compound & space group & system & functional & remark & transition level above valence band (+1/0) [eV] \\
\hline
Zn2O(CN2) & R-3m & interstitial Zn & ML-HSE06 & further charges may be stable & 2.42 \\